Calculated results with some random noise added

- monoclinic HfO2 (P21/c), Sn on Hf's site next to interstitial F: approximate DFT-HSE06 (remark: Sn_Hf–F_i can rearrange into a lower defect; F_i can rearrange into a lower defect) binding energy (energy cost of separating the pair) for Sn_{Hf}⁰ + Fᵢ⁻¹ ⇌ (Sn_{Hf}-Fᵢ)⁻¹ -0.01 eV
- quartz-type GeO₂, substitutional Si on the Ge site adjacent to substitutional Y on the Ge site (Si_{Ge}–Y_{Ge}): approximate DFT-HSE06 (remark: Si_Ge–Y_Ge can rearrange into a lower defect; the host may rearrange around Si_Ge–Y_Ge(+2); Y_Ge can rearrange into a lower defect; the host may rearrange around Y_Ge(+2); a lower state of Y_Ge(+2) may be missing) binding energy (energy cost of separating the pair) for Fermi level at the host's own trapped hole's level 0.18 eV
- zinc-blende SiC, substitutional O on the C site adjacent to interstitial H (O_{C}–Hᵢ): approximate DFT-HSE06 binding energy (energy cost of separating the pair) for O_{C}⁺² + Hᵢ⁺¹ ⇌ (O_{C}-Hᵢ)⁺³ -0.77 eV
- wurtzite ZnO (P63mc), Cl on O's site next to In on Zn's site: approximate DFT-HSE06 binding energy (energy cost of separating the pair) for Fermi level in the middle of the gap -0.61 eV
- diamond cubic Si (No. 227), substitutional S atom adjacent to a substitutional S atom (S_{Si}–S_{Si}): approximate DFT-HSE06 binding energy (energy cost of separating the pair) for S_{Si}⁰ + S_{Si}⁺¹ ⇌ (S_{Si}-S_{Si})⁺¹ 2.78 eV
- wurtzite GaN (No. 186), substitutional In on the Ga site adjacent to substitutional Li on the Ga site (In_{Ga}–Li_{Ga}): approximate DFT-HSE06 binding energy (energy cost of separating the pair) for Fermi level in the middle of the gap 0.26 eV
- monoclinic ZrO2 (P21/c), C on O's site next to Ti on Zr's site: approximate DFT-HSE06 (remark: the host may rearrange around C_O(+4)) binding energy (energy cost of separating the pair) for C_{O}⁺⁴ + Ti_{Zr}⁰ ⇌ (C_{O}-Ti_{Zr})⁺⁴ 1.4 eV
- α-quartz SiO2 (P3221), C on Si's site next to F on O's site: approximate DFT-HSE06 binding energy (energy cost of separating the pair) for C_{Si}⁰ + F_{O}⁺¹ ⇌ (C_{Si}-F_{O})⁺¹ 1.93 eV
- β-Ga₂O₃ (No. 12), substitutional Cl on the O site adjacent to substitutional Cl on the O site (Cl_{O}–Cl_{O}): approximate DFT-HSE06 binding energy (energy cost of separating the pair) for neutral pair from neutral constituents -0.25 eV
- β-Si₃N₄ (No. 176), substitutional B on the Si site adjacent to substitutional Ge on the Si site (B_{Si}–Ge_{Si}): approximate DFT-HSE06 (remark: some electrons of B_Si–Ge_Si(-3) may be the host's own) binding energy (energy cost of separating the pair) for Fermi level at the conduction band minimum -0.92 eV
- alpha-Al2O3 (R-3c), F on O's site next to Ga on Al's site: approximate DFT-HSE06 (remark: some electrons of Ga_Al(-2) may be the host's own) binding energy (energy cost of separating the pair) for Fermi level at the conduction band minimum 0.8 eV
- zinc-blende GaAs (F-43m), Si on As's site next to Sn on Ga's site: approximate DFT-HSE06 binding energy (energy cost of separating the pair) for Si_{As}⁻¹ + Sn_{Ga}⁺¹ ⇌ (Si_{As}-Sn_{Ga})⁰ 0.55 eV
- tetragonal SrTiO3 (I4/mcm), interstitial H next to interstitial H: approximate DFT-HSE06 (remark: sensitive to the host's soft mode; the perfect host can distort, which the reference lacks) binding energy (energy cost of separating the pair) for neutral pair from neutral constituents -0.35 eV
- hexagonal La₂O₃, substitutional F on the O site adjacent to a La vacancy (F_{O}–V_{La}): approximate DFT-HSE06 (remark: F_O–v_La can rearrange into a lower defect) binding energy (energy cost of separating the pair) for F_{O}⁻¹ + V_{La}⁻³ ⇌ (F_{O}-V_{La})⁻⁴ 0.62 eV
- ZrHfO₄ (No. 7), substitutional Ga on the Hf site adjacent to substitutional Ta on the Hf site (Ga_{Hf}–Ta_{Hf}), compositionally ordered alloy: approximate DFT-HSE06 binding energy (energy cost of separating the pair) for Ga_{Hf}⁻¹ + Ta_{Hf}⁻¹ ⇌ (Ga_{Hf}-Ta_{Hf})⁻² 0.19 eV